Learned estimates of DFT results for known or invented materials (not simulated directly).

CoPd (space group P4/nmm) by ML-r2SCAN → plasma energy 6.7 eV
Sc4MnIr2Ag (space group P-42_1c) by ML-r2SCAN → plasma energy 3.4 eV